| formula | symmetry | case | method | remark | result |
|---|---|---|---|---|---|
| monolayer PbI₂/ZrN(100) | - | - | ML-r2SCAN+rVV10 | - | unrelaxed W_sep 1.53 J/m2 |
| Sc-Co-Os-Mn compound Sc₃Co₃Os₄Mn₂ | No. 25 | - | ML-r2SCAN meta-GGA | - | electron-phonon resistivity at 300 K 64 μΩ cm |
| melt-quenched amorphous Si₀.₄₈S₀.₃₇Te₀.₁₅ | - | - | ML-r2SCAN with HSE06's shift | a learned potential made the glass; this method failed a lab check | predicted band gap energy by the Tauc method 1.83 eV |
| Ca-Pt-Ag compound Ca₃PtAg₂ | No. 65 | (100) slab | ML-BEEF-vdW, on RPBE's structures | - | H adsorption energy (BEEF-vdW) -0.42 eV |
| Cs₁₁ZnIn₂CuTe₈ | No. 164 | (11-20) slab | ML-r2SCAN meta-GGA | - | surface energy γ 0.17 J/m2 |
| monolayer BiOI on Ag(110) | - | - | ML-r2SCAN+rVV10 | - | unrelaxed W_sep 0.52 J/m2 |
| AgAsO₂ | No. 166 | interstitial oxygen | ML-r2SCAN with HSE06 band edges | further charges may be stable | ε(0/-1) − Ev 0.81 eV |
| Ca5N2Se2 | C2/m | - | ML-r2SCAN+rVV10 | without LO-TO splitting | highest phonon wavenumber at q = 0 (without LO–TO splitting) 462 cm⁻¹ |
| Sc-Cu-Au-Ga compound ScCuAu₄Ga₂ | No. 166 | - | ML-r2SCAN meta-GGA | - | ωp 5.93 eV |
| Pd₅Al₂Si (palladium aluminum silicide) | No. 55 | (100) slab | ML-RPBE | - | energy of hydrogen adsorption with the revised Perdew–Burke–Ernzerhof (RPBE) functional -0.06 eV |
| K10Mg7Zn3As10 | C222 | - | ML-HSE06 hybrid DFT | - | predicted bandgap energy 1.54 eV |
| melt-quenched amorphous Ge₀.₃₉Si₀.₂₇S₀.₂₁Te₀.₁₃ | - | - | ML-r2SCAN with HSE06's shift | a learned potential made the glass; this method failed a lab check | predicted band gap energy by the Tauc method 0.78 eV |